In place of calculations or measurements, all entries below give a machine-learned model's estimate of what the named method would yield. Some random noise has been added.

As for a defect pair of a C interstitial and Te substituting for S in zinc-blende ZnS (F-43m, #216), the binding energy for neutral defects (energy released on pairing) with ML-predicted hybrid DFT (HSE06) comes out at 0.6 eV.
For reference, the ML-predicted hybrid DFT (HSE06) binding energy Eb (> 0 is attractive) for neutral pair from neutral constituents for the Bi_Hf–Sc_Zr pair in HfZrO4 (Pc, No. 7, modeled as an ordered alloy) is 3.8 eV.
Method: ML-predicted hybrid DFT (HSE06); property: E_b for neutral defects (isolated defects minus complex); structure: O on Te's site next to interstitial Pd in zinc-blende CdTe (F-43m); value: 0.6 eV.
The ML-predicted hybrid DFT (HSE06) data give the binding energy (positive means attraction) for neutral pair from neutral constituents for a S_N-Ru_i pair in wurtzite AlN as 0.8 eV.
The table lists the ML-predicted hybrid DFT (HSE06) binding energy (positive if they attract) (between neutral defects) for the titanium-bismuth pair (Ti$_\text{i}$–Bi$_\text{O}$) in monoclinic HfO$_2$ (P2$_1$/c, monoclinic) as 2.54 eV.
For the first-neighbour pair formed by bromine on the S sublattice and an added titanium atom on top of the layer in MoS2 monolayer, the ML-predicted hybrid DFT (HSE06) complex binding energy (sum of the two neutral formation energies minus that of the neutral pair) is about 3.26 eV.
In ML-predicted hybrid DFT (HSE06), the complex binding energy (positive means attraction) for neutral pair from neutral constituents associated with a vacancy of W next to As on W's site in 2H-WSe2 (P63/mmc) is about 0.7 eV.
The ML-predicted hybrid DFT (HSE06) result for the E_bind (positive means attraction) for neutral defects of As on O's site next to interstitial Fe in ceria (CeO2) (Fm-3m) is 2.22 eV.
The predicted pair binding energy for neutral defects (positive means attraction) for a defect pair of an O vacancy defect and a P atom occupying an O lattice site in alpha-aluminum(III) oxide, using ML-predicted hybrid DFT (HSE06), is 4.01 eV.
At the ML-predicted hybrid DFT (HSE06) level, the pair binding energy (energy cost of separating the pair) for neutral pair from neutral constituents for a bromine dopant on a nitrogen site neighboring palladium in an interstitial position in β-silicon nitride is about 0.6 eV.
Note that the ML-predicted hybrid DFT (HSE06) Eb for neutral pair from neutral constituents (positive = bound) for Cd on Ga's site next to S on N's site in wurtzite GaN (P63mc) is 3.6 eV.
If ML-predicted hybrid DFT (HSE06) is used for the sulfur–chromium complex (S_N–Cr_i) in wurtzite gallium(III) nitride (P6_3mc), the resulting E_b for neutral pair from neutral constituents (positive means attraction) is about 0.72 eV.
Property: binding energy (drop in energy from two distant neutral defects to one neutral pair); system: the nearest-neighbour pair of a vacancy on the Se sublattice and one barium atom in place of a host W atom in WSe2 monolayer; ML-predicted hybrid DFT (HSE06) value: about 2.60 eV.
The table lists the ML-predicted hybrid DFT (HSE06) association energy (energy released on pairing, with all species neutral) for a defect pair in MoTe2 monolayer with one manganese atom adsorbed on the sheet next to substitutional silicon on the Te site as about 1.40 eV.
ML-predicted hybrid DFT (HSE06) E_bind (neutral pair from neutral constituents, isolated defects minus complex) for C on As's site next to Cu on B's site in cubic BAs: 0.97 eV.
[ML-predicted hybrid DFT (HSE06)] The binding energy (positive if they attract) (between neutral defects) for a defect pair of an As vacancy defect and interstitial Cr (Vac_As–Cr_i) in cubic boron arsenide (#216) is 3.87 eV.
